monoclinic Sn3Te2S10 in C2/m, Te vacancy defect, at the allowed chemical potentials that minimize its formation energy by ML-r2SCAN with HSE06 band edges (remark: further charges may be stable) -> energy of defect formation with the Fermi level at the gap centre 1.23 eV
monoclinic BaCa2(AsO4)2 in P21/c, O vacancy defect, at the allowed chemical potentials that minimize its formation energy by ML-r2SCAN with HSE06 band edges (remark: further charges may be stable) -> energy of defect formation with the Fermi level at the gap centre 0.71 eV
cubic Li3B3C20 in Pm-3n, P substituting for C, at the allowed chemical potentials that minimize its formation energy by ML-r2SCAN with HSE06 band edges (remark: further charges may be stable) -> energy of defect formation with the Fermi level at the gap centre 2.60 eV
tetragonal Ba4SrO5 in I4/m, Al substituting for Sr, at the allowed chemical potentials that minimize its formation energy by ML-r2SCAN with HSE06 band edges (remark: further charges may be stable) -> energy of defect formation with the Fermi level at the gap centre 0.01 eV
cubic NaCeS2 in Fd-3m, La substituting for Ce, at the allowed chemical potentials that minimize its formation energy by ML-r2SCAN+rVV10 with HSE06 band edges (remark: further charges may be stable) -> energy of defect formation with the Fermi level at the gap centre 0.37 eV
orthorhombic MgGaBO4 in Imma, Si substituting for B, at the allowed chemical potentials that minimize its formation energy by ML-r2SCAN with HSE06 band edges (remark: further charges may be stable) -> energy of defect formation with the Fermi level at the gap centre 0.71 eV
orthorhombic BaGaF5 in P212121, Sr substituting for Ba, at the allowed chemical potentials that minimize its formation energy by ML-r2SCAN with HSE06 band edges (remark: further charges may be stable) -> energy of defect formation with the Fermi level at the gap centre 0.02 eV
tetragonal Be2TeSe in I-42d, F substituting for Se, at the allowed chemical potentials that minimize its formation energy by ML-r2SCAN with HSE06 band edges (remark: further charges may be stable) -> energy of defect formation with the Fermi level at the gap centre 2.26 eV
HfSe2 in P-3m1, interstitial Cd by an ML model of the study of a defect (r2SCAN+rVV10, against HSE06's band edges) (remark: further charges may be stable) -> E_f(defect) at EF = (EV + EC)/2 for the most favorable chemical potentials -0.16 eV
trigonal NiHf3S6 in P31m, Ti substituting for Hf by an ML model of the study of a defect (r2SCAN, against HSE06's band edges) (remark: further charges may be stable) -> E_f(defect) at EF = (EV + EC)/2 for the most favorable chemical potentials 0.24 eV
monoclinic Na3SbO in P21, H interstitial by an ML model of the study of a defect (r2SCAN+rVV10, against HSE06's band edges) (remark: further charges may be stable) -> E_f(defect) at EF = (EV + EC)/2 for the most favorable chemical potentials 1.14 eV
cubic ZnIr2Se4 in Fd-3m, Zn vacancy defect, at the allowed chemical potentials that minimize its formation energy by ML-r2SCAN with HSE06 band edges (remark: further charges may be stable) -> energy of defect formation with the Fermi level at the gap centre 0.48 eV
Cd4ZnTe5 in R3m, Co on Zn's site, in the growth that favours it most by ML-r2SCAN+rVV10 with HSE06 band edges (remark: further charges may be stable) -> energy of defect formation with the Fermi level at the gap centre 0.34 eV
monoclinic SrMgSi2O6 in C2/c, Si vacancy defect, at the allowed chemical potentials that minimize its formation energy by ML-r2SCAN with HSE06 band edges (remark: further charges may be stable) -> energy of defect formation with the Fermi level at the gap centre 3.93 eV
orthorhombic Cu2GeTeS2 in Imm2, vanadium substituting for Cu by an ML model of the study of a defect (r2SCAN, against HSE06's band edges) (remark: further charges may be stable) -> E_f(defect) at EF = (EV + EC)/2 for the most favorable chemical potentials 1.84 eV
orthorhombic MgCd2Se2S in Cmc21, Al substituting for Mg, at the allowed chemical potentials that minimize its formation energy by ML-r2SCAN+rVV10 with HSE06 band edges (remark: further charges may be stable) -> energy of defect formation with the Fermi level at the gap centre -0.61 eV
orthorhombic LiAgCdAl2S5 in C222, Pd substituting for Ag by an ML model of the study of a defect (r2SCAN+rVV10, against HSE06's band edges) (remark: further charges may be stable) -> E_f(defect) at EF = (EV + EC)/2 for the most favorable chemical potentials 1.06 eV
TbCuS2 in P21/c, interstitial H, in the growth that favours it most by ML-r2SCAN with HSE06 band edges (remark: further charges may be stable) -> energy of defect formation with the Fermi level at the gap centre 1.81 eV
monoclinic Cu2HgSiTe2S2 in C2, H interstitial by an ML model of the study of a defect (r2SCAN, against HSE06's band edges) (remark: further charges may be stable) -> E_f(defect) at EF = (EV + EC)/2 for the most favorable chemical potentials 1.53 eV
orthorhombic SrBe2Si2O7 in Pmn21, Mn substituting for Be, at the allowed chemical potentials that minimize its formation energy by ML-r2SCAN with HSE06 band edges (remark: further charges may be stable) -> energy of defect formation with the Fermi level at the gap centre 0.66 eV
hexagonal Al5C3N in P63/mmc, Li interstitial by an ML model of the study of a defect (r2SCAN, against HSE06's band edges) (remark: further charges may be stable) -> E_f(defect) at EF = (EV + EC)/2 for the most favorable chemical potentials 0.62 eV
Cu6SnWSe8 in F-43m, As on Se's site, in the growth that favours it most by ML-r2SCAN with HSE06 band edges (remark: further charges may be stable) -> energy of defect formation with the Fermi level at the gap centre 0.75 eV
Ta2CrPtSn2 in I-42d, La on Sn's site, in the growth that favours it most by ML-r2SCAN with HSE06 band edges (remark: further charges may be stable) -> energy of defect formation with the Fermi level at the gap centre 3.49 eV
monoclinic InVO4 in P2/c, S substituting for O, at the allowed chemical potentials that minimize its formation energy by ML-r2SCAN with HSE06 band edges (remark: further charges may be stable) -> energy of defect formation with the Fermi level at the gap centre 2.12 eV
Na2SeO3 in P-3, F on O's site, in the growth that favours it most by ML-r2SCAN with HSE06 band edges (remark: further charges may be stable) -> energy of defect formation with the Fermi level at the gap centre 1.55 eV
trigonal MgZn4S5 in P3m1, H interstitial, at the allowed chemical potentials that minimize its formation energy by ML-r2SCAN with HSE06 band edges (remark: further charges may be stable) -> energy of defect formation with the Fermi level at the gap centre 2.04 eV
monoclinic RbSrSiO3(OH) in P21, Sr on the H site, at the allowed chemical potentials that minimize its formation energy by ML-r2SCAN with HSE06 band edges (remark: further charges may be stable) -> energy of defect formation with the Fermi level at the gap centre 2.30 eV
SiC in P63mc, Al on Si's site by an ML model of the study of a defect (r2SCAN, against HSE06's band edges) (remark: further charges may be stable) -> E_f(defect) at EF = (EV + EC)/2 for the most favorable chemical potentials 0.67 eV
zinc blende BSb, B vacancy defect, at the allowed chemical potentials that minimize its formation energy by ML-r2SCAN+rVV10 with HSE06 band edges (remark: further charges may be stable) -> energy of defect formation with the Fermi level at the gap centre 1.89 eV
tetragonal AgHg2AlS4 in I-42m, Bi substituting for Al, at the allowed chemical potentials that minimize its formation energy by ML-r2SCAN with HSE06 band edges (remark: further charges may be stable) -> energy of defect formation with the Fermi level at the gap centre 0.74 eV
CaHfTe3 in Pnma, Ca on Hf's site, in the growth that favours it most by ML-r2SCAN with HSE06 band edges (remark: further charges may be stable) -> energy of defect formation with the Fermi level at the gap centre 0.84 eV
monoclinic CeAlSe3 in P21/m, Al self-interstitial, at the allowed chemical potentials that minimize its formation energy by ML-r2SCAN+rVV10 with HSE06 band edges (remark: further charges may be stable) -> energy of defect formation with the Fermi level at the gap centre 1.69 eV